Properties predicted by machine learning for possibly hypothetical materials.

P42/mnm MgF2(110) on I-42d CuGaS2(110)
functional: ML-r2SCAN+rVV10 with HSE06 band edges
valence band lineup (MgF2 measured from CuGaS2): -5.7 eV

BaSnTe2O7 (Ama2)
functional: ML-r2SCAN and HSE06
static dielectric constant ε_0: 15

Hf2Ni deposited on aluminum antimonide (001)
functional: ML-DFT (r2SCAN)
specific interface energy γ_i: 0.4 J m⁻²

Sn2TcO6 (Pbcn)
functional: ML-DFT (r2SCAN)
shear modulus μ: 95 GPa

zirconia covered by crystalline AlNb
functional: ML-DFT (r2SCAN)
remark: a learned potential made the glass; this method failed a lab check
eWF: 3.7 eV

SrAuCaS3 (P21/m)
functional: ML-hybrid DFT (HSE06)
predicted band gap E_g: 0.0 eV

film of rhodium(111) on baddeleyite-type zirconia(−111)
functional: ML-r2SCAN+rVV10 with HSE06 band edges
Schottky barrier height for electrons: 2.0 eV

film of cadmium metaarsenate (10-10) [P-31m] on InGaO3(11-20) [P63/mmc]
functional: ML-r2SCAN+rVV10 with HSE06 band edges
valence band lineup (CdAs2O6 measured from InGaO3): -1.4 eV

SrCd7Sn7GeO24 (R-3), (0001) surface
functional: ML-r2SCAN+U+rVV10
specific surface energy: 1.1 J m⁻²

LaB7C3N4 (P63/m), (10-10) face
functional: an ML model of the study of adsorption in HSE06 (starting from r2SCAN+rVV10's structures)
ΔE_ads(CO) at the HSE06 level: -1.5 eV

zinc tin gallium oxide glass (Sn/(Zn+Sn+Ga) = 0.17, Ga/(Zn+Sn+Ga) = 0.08)
functional: ML-DFT (r2SCAN)
remark: a learned potential made the glass
static relative permittivity: 13

Al3(As4O6)(AsO4)3 (P-43n), at 300 kelvin
functional: ML-DFT (r2SCAN)
isotopically pure lattice thermal conductivity: 3.2 W/mK

ZrV2O6 (C2/m)
functional: ML-r2SCAN+U
m_e*: 4 mₑ

Sr in Pt at 600 K
functional: ML-DFT (r2SCAN)
free energy of grain boundary segregation: -1.5 eV

indium tin silicon tungsten oxide glass (Sn/(In+Sn+Si+W) = 0.24, Si/(In+Sn+Si+W) = 0.05, W/(In+Sn+Si+W) = 0.04)
functional: ML-r2SCAN with HSE06's shift
remark: a learned potential made the glass; this method failed a lab check
predicted Tauc gap: 2.5 eV

SiTeBr2 (C2/c), (111) face
functional: ML-DFT (r2SCAN)
specific surface energy: 0.0 J m⁻²

Ca3Nb6O11 (P-3m1), calcium vacancy diffusion, ion charge: 2, path: the easiest
functional: ML-HSE06 on a learned potential's paths
migration barrier E_m: 1.0 eV

Ba4IrSe (C2/m), (40-1) face
functional: ML-RPBE
adsorption energy of COOH calculated with the RPBE functional: -1.5 eV

ML bismuth oxychloride contacted by tantalum carbide (100)
functional: ML-r2SCAN+rVV10
energy per unit area to separate the interface into unrelaxed slabs: 0.5 J m⁻²

RaSbAsO6 (Imma)
functional: ML-DFT (r2SCAN)
static dielectric constant ε_0: 15

amorphous Ag14Si3Te83
functional: ML-r2SCAN+rVV10
remark: a learned potential made the glass
tensile modulus: 26 GPa

amorphous Ta73Ba27 oxide
functional: ML-r2SCAN+rVV10
remark: a learned potential made the glass
mass per unit volume: 7.1 g/cm³

amorphous Al60Zn24Si16 oxide
functional: ML-r2SCAN+rVV10
remark: a learned potential made the glass
formation energy relative to the pure elements: -2.8 eV atom⁻¹

BaNb7O9(001) [P4/mmm] contact to tin monoxide (001) [P4/nmm]
functional: ML-r2SCAN+rVV10 with HSE06 band edges
remark: this method failed a lab check
Schottky barrier height for electrons: -0.4 eV

Pd6PtAg (P4/mmm)
functional: ML-DFT (r2SCAN)
bare plasma frequency ω_pl: 5.4 eV

YAlO3 (Pnma), Y migration by the vacancy mechanism, charge: 3, path: the easiest
functional: ML-r2SCAN on a learned potential's paths
migration barrier E_m: 4.2 eV

CuZn12 (I4/mmm)
functional: ML-DFT (r2SCAN)
predicted band gap E_g: 0.0 eV

Sc3O4 (C2/m)
functional: ML-DFT (r2SCAN)
predicted band gap E_g: 0.0 eV

ZrOs deposited on Ga2AsP(110)
functional: ML-r2SCAN with HSE06 band edges
remark: this method failed a lab check
Schottky barrier height for electrons: 0.9 eV

AsOF (P21/m)
functional: ML-r2SCAN+rVV10
m_e*: 1.0 mₑ

tellurium lanthanum tungsten silicon oxide glass (La/(Te+La+W+Si) = 0.21, W/(Te+La+W+Si) = 0.14, Si/(Te+La+W+Si) = 0.12)
functional: ML-r2SCAN+rVV10
remark: a learned potential made the glass
mass per unit volume: 5.5 g/cm³

Sc3CoC4 deposited on 3C-SiC(001)
functional: ML-r2SCAN with HSE06 band edges
remark: this method failed a lab check
Schottky barrier height for electrons: 0.3 eV